Predictions of a model fitted to DFT for materials that may not exist (not calculations):

| formula | space group | case | method | electron band mass [m_0] |
|---|---|---|---|---|
| KSmSe₂ | R3̄m | - | ML-r²SCAN+rVV10 | 0.5 |
| Cu₂GeO₄ | I4₁/amd | - | ML-r2SCAN meta-GGA | 7 |
| C₈H₁₄N₄OS | P3̄m1 | - | ML-r²SCAN+rVV10 | 4 |
| Sc3HfSi4O13N | P-1 | - | ML-r2SCAN meta-GGA | 8 |
| BiSbS₄ | Cmc2₁ | - | ML-r²SCAN+rVV10 | 0.5 |
| Cu2MgGePoS3 | P1 | carriers: electrons | ML-HSE06 with spin-orbit coupling where it matters, over all directions | 0.25 |
| NaCu₂ICl₂ | P2₁/m | - | ML-r²SCAN+rVV10 | 0.4 |
| Cs₃AuSn₄ | Pmmn | - | ML-r2SCAN meta-GGA | 0.5 |